Estimated by a model fitted to DFT

ML-predicted r²SCAN+rVV10 predicts that NiSb2(101) grown on Ti8C5(01-15) has a work of separation per unit area of 2.22 J/m2.
ML-predicted r²SCAN+rVV10 predicts that Ni3P(110) grown on V8N(110) has a work of separation per unit area of 4.54 J/m2.
ML-predicted r²SCAN+rVV10 predicts that Pnma LaAsTe(101) on Ibam SiSe2(010) has a work of separation per unit area of 0.27 J/m2.
ML-predicted r²SCAN+rVV10 gives HfSiS(001) grown on Sr3SnO(100) a work of separation per unit area of 1.35 J/m2.
ML-predicted r²SCAN+rVV10 predicts that Cr3C(010) grown on NbAs2(001) has a work of separation per unit area of 4.83 J/m2.
ML-predicted r²SCAN+rVV10 predicts that Ni3Sn4(001) grown on Sr2TiO4(001) (remark: this method failed a lab check: work of separation) has a work of separation per unit area of 0.83 J/m2.
ML-predicted r²SCAN+rVV10 gives cubic TaN(100) grown on TiSi2(021) [Cmcm] a work of separation per unit area of 2.18 J/m2.
ML-predicted r²SCAN+rVV10 gives SrPd2(111) grown on AlInN2(010) [wurtzite (10-10)] (remark: this method failed a lab check: work of separation) a work of separation per unit area of 2.05 J/m2.